Rough figures, taken from calculations and perturbed at random

compound	symmetry	case	functional	remark	result
zinc-blende SiC	-	B on Si's site next to B on Si's site	approximate HSE06	-	location of ε(-1/-2) above the valence band edge 1.21 eV
monoclinic HfO2	P21/c	Ba_Hf-Nb_Hf complex	approximate HSE06	-	ε(-1/-2) referenced to the valence band edge 4.34 eV
cubic Y2O3	Ia-3	hafnium on the yttrium site paired with substitutional hafnium on the yttrium sublattice	approximate HSE06	at or just beyond a band edge in HSE06	-1/-2 charge-state transition energy above the VBM 6.07 eV
wurtzite GaN	-	Li_Ga-F_i pair	approximate HSE06	Li_Ga–F_i can rearrange into a lower defect	(-2/-3) level measured from the valence band maximum 2.71 eV
cubic Sc2O3	Ia-3	single Mg atom replacing Sc directly beside N on the O sublattice	approximate HSE06	Mg_Sc–N_O(+4) can rearrange into a lower defect; the host may rearrange around Mg_Sc–N_O(+4)	transition level above valence band (+4/+3) 0.64 eV
c-In2O3	-	N substituting for O beside Al at an In site	approximate HSE06	the host may rearrange around Al_In–N_O(+4); the host may rearrange around Al_In–N_O(+3)	thermodynamic charge transition level (+4/+3) from the valence band 0.79 eV
InGaZnO4	P2/m	W at a site normally held by In as a nearest neighbour of the F-on-O substitution, an ordered alloy	approximate HSE06	F_O–W_In(+4) may not be converged	transition level above valence band (+4/+3) 1.55 eV
alpha-Al2O3	R-3c	C_O-Zr_Al pair	approximate HSE06	-	transition level above valence band (0/-1) 4.88 eV
quartz-type GeO2	-	Si substituting for Ge directly beside N on the O sublattice	approximate HSE06	the host may rearrange around N_O–Si_Ge(+2)	+2/+1 level relative to the VBM 0.75 eV
wurtzite ZnO	-	S_O-V_Zn complex	approximate HSE06	S_O–v_Zn can rearrange into a lower defect	transition level above valence band (+1/0) 1.18 eV
cassiterite (SnO2)	-	Zn_Sn-V_O complex	approximate HSE06	-	transition level above valence band (+2/+1) 0.11 eV
diamond cubic Si	Fd-3m	Sn on Si's site next to interstitial Cl	approximate HSE06	at or just beyond a band edge in HSE06	transition level above valence band (0/-1) 1.1 eV
anatase TiO2	-	nearest-neighbour configuration of an empty O lattice site and the Nb-on-Ti substitution	approximate HSE06	at or just beyond a band edge in HSE06	transition level above valence band (+3/+2) 3.47 eV
diamond-cubic Ge	Fd-3m	interstitial H immediately neighbouring the Ge monovacancy	approximate HSE06	-	0/-1 charge-state transition energy above the VBM 0.64 eV
hafnon (HfSiO4)	-	complex of B substituting for Si and N substituting for O at nearest-neighbour separation	approximate HSE06	B_Si–N_O(+4) has rearranged away from the named sites	ε(+4/+3) above the valence band maximum 0.35 eV
zinc-blende GaP	F-43m	nearest-neighbour pair of a vacancy on the P sublattice and O on the P sublattice	approximate HSE06	the host may rearrange around O_P–v_P(+2); the host may rearrange around O_P–v_P(0); O_P–v_P can rearrange into a lower defect	E(+2/0) − E_VBM 0.66 eV